Estimated by a model fitted to DFT

α-quartz SiO2, nearest-neighbor pair of Se substituting for O and a C_Si substitution by ML-estimated HSE06 => association energy for C_Si(-2) + Se_O(0) → C_Si–Se_O(-2) 2.1 eV
wurtzite GaN [P63mc], Se atom occupying a N site next to a Be interstitial by ML-predicted HSE06 (remark: shallow levels aren't counted) => ε(+3/+1) − E_V 2.83 eV
zircon-type HfSiO4, nearest-neighbour configuration of substitutional La on the Hf site and the V_O defect by ML-predicted HSE06 (remark: shallow levels aren't counted) => transition level above valence band (-2/-3) 6.67 eV
HfO2 [Pca21], nearest-neighbor pair of a vacant hafnium site and aluminum substituting for hafnium by estimated HSE06 => binding energy with the Fermi level at the host's own trapped hole's level 0.98 eV
wurtzite ZnO, Hf_Zn-Co_i complex by surrogate HSE06 => fixed-charge binding energy (q = +3) -1.12 eV
wurtzite AlN [P63mc], Li_Al substitution beside Fe replacing an Al atom by ML-predicted HSE06 => neutral complex dissociation energy 0.4 eV
fluorite CaF2, 1NN complex of C on the F sublattice with the B_Ca substitutional defect by surrogate HSE06 => binding energy in the neutral charge state 5.54 eV
θ-Al2O3, Mn_int [+1] by ML-estimated r2SCAN => kinetic barrier to long-range diffusion 0.38 eV
bixbyite In2O3 [Ia-3], S_O-O_i complex by estimated HSE06 (remark: shallow levels aren't counted) => transition level above valence band (+5/+2) 0.91 eV
HfZrO4 [Pc], interstitial Be next to interstitial C, an ordered alloy by surrogate HSE06 => equilibrium binding energy at the host's own trapped hole's level -0.71 eV
C, Se_C + V_C complex carrying total charge +2, diamond-cubic by estimated r2SCAN => migration barrier 9.41 eV
rhombohedral LaAlO3 [R-3c], C occupying one O site directly beside a single La vacancy by estimated HSE06 => fixed-charge binding energy (q = -5) -1.03 eV
InGaZnO4 [P2/m], S_O-Sn_Ga pair, an ordered alloy by surrogate HSE06 => binding energy with the Fermi level at the conduction band's bottom -0.01 eV
zinc-blende GaSb, Re_Ga-Zr_Ga pair by surrogate HSE06 (remark: shallow levels aren't counted) => energy of the +1/0 transition above the valence band top 0.53 eV
GeO2, diffusing Sb interstitials in the +3 charge state, rutile by ML-predicted r2SCAN => long-range migration barrier 1.76 eV
hexagonal La2O3 [P-3m1], Si-on-La substitution directly beside Ta at a site normally held by La by estimated HSE06 => complex binding energy for total charge +3 0.45 eV